Estimated by a model fitted to DFT

Task: estimate the ML-predicted r²SCAN+rVV10 result for Co(0001) on YVO4(110) (zircon structure) (remark: this method failed a lab check: a work of adhesion's change between two substrates).
Answer: interfacial cleavage energy 1.15 J/m^2

Q: What does ML-predicted r²SCAN+rVV10 give for P63/mmc AlTi4N3(0001) on Pnma ZrGe(010)?
A: The work of separation (WoS) is 3.74 J/m^2.